Estimates, from a fitted model

For each compound: ML-estimated band-gap energy [eV]; ML-estimated static dielectric constant; ML-estimated room-temperature thermal conductivity [W/(m K)]; ML-estimated volume per atom [Å^3]
K3Mg2Cr4In3O14 2.79 10.9 3.0 12.11
Bi1.99Ca0.01Se3 0.32 93 1.2 28.4
RbKNi2O3 1.90 7.9 2.5 17.60
Rb2NaInCl6 4.65 7.1 0.9 28.0
BeIn2Se4 2.09 10.2 2.6 25.2
RbLu0.8Y0.2O2 5.38 14.1 2.5 16.52
HoFeTe3 0.17 21.5 1.0 26.5
SnNBr 2.17 11.5 6.8 21.5
Cs3Sb0.04Bi1.96Cl9 3.11 11.1 0.30 33.6
Nb2Ge0.95Sn0.05Te4 0.24 54 1.4 26.1
Y2TeO2 2.18 18.8 5.0 19.02
PbI0.41Br1.59 3.24 29.1 0.41 32.5
Rb2SnF2.06Cl3.94 4.76 6.6 0.9 25.5
NaCe0.98Tb0.02Se2 2.17 12.6 1.6 27.5
In2Bi3Te7I 0.63 65 0.51 33.9
ErBrF 1.80 8.3 2.0 21.6
CrSI 1.23 9.7 3.6 25.0
Na0.95Cs0.05CaAs (Pnma, No. 62) 1.50 15.0 1.8 25.6
GaTe0.8Se0.2 1.54 10.9 4.8 28.6
Co1.95Al1.05O4 2.69 9.5 10 9.46
KLa4TaS9 2.11 20.9 0.8 24.3
LiGaSi3Se8 2.84 8.5 1.1 24.9
Ba0.3Cd0.7ZrS3 (Pnma, No. 62) 1.78 37.7 1.0 22.9
Cs2NaTbCl6 6.86 7.5 0.73 31.1
TbSiAgO4 3.85 11.0 1.9 13.20
CuSbSe0.16S1.84 1.33 25.0 1.2 20.8
Rb2La2Sb2S9 2.30 14.6 0.8 27.8
Bi2Se2.68S0.32 0.41 90 0.8 28.1
Na2MgTi3PtO10 2.36 19.0 1.9 11.21
Sm0.9985Tb0.0015AlO3 6.37 19.4 6.4 10.48
Ba2Sb0.4As1.6Se5 1.39 19.6 0.52 29.8
La2RbSbO6 4.36 16.3 1.9 16.21